# Neural-network predictions for known or invented materials

Calculations on V6AlS in Pm-3 with ML-r²SCAN yield a B0 of 190 GPa. Calculations on the (100) surface of NiBr2·H2O in Pnma (from the bulk band edges) with ML-r²SCAN yield an E_vac − E_VBM of 6.59 eV. With ML-r²SCAN with HSE06 band edges, we obtain for NbCo2Ga on Ge(110) (remark: this method failed a lab check) a ΦBn of 0.46 eV. Calculations on KTlCu2Cl6 in R-3 with ML-r²SCAN+rVV10 yield a predicted band-gap energy of 0.30 eV. Calculations on a dilute Al solute in Cr in Im-3m with ML-r²SCAN yield a solution energy relative to the elemental solute of -0.40 eV. With ML-r²SCAN+rVV10 with HSE06 band edges, we obtain for trigonal CaMg2Bi2(0001) contacted by face-centered cubic Au(111) (remark: this method failed a lab check) a ΦBn of 0.80 eV. With ML-r²SCAN+rVV10 with HSE06 band edges, we obtain for monoclinic InTaO4(010) contacted by cubic Ti2C(111) (remark: this method failed a lab check) a ΦBn of 0.98 eV. Calculations on GeCuSi in P63/mmc with ML-r²SCAN yield a Drude plasma frequency of 8.06 eV.